Typical value at room temperature, ML-estimated bandgap of RbLiP2S4: 2.4 eV
Typical value at room temperature, ML-estimated bandgap of Cu4I3N2: 1.1 eV
Typical value at room temperature, ML-estimated bandgap of Cs2SrI2O7: 4.5 eV
Typical value at room temperature, ML-estimated bandgap of Na3SrMnN3: 0.70 eV
Typical value at room temperature, ML-estimated bandgap of NaInS1.9Se0.1: 3.0 eV
Typical value at room temperature, ML-estimated bandgap of CoAs2PbO7 (P21/c, no. 14): 3.0 eV
Typical value at room temperature, ML-estimated bandgap of CuAlPSe: 2.7 eV
Typical value at room temperature, ML-estimated bandgap of Cs1.92Na0.08O: 1.2 eV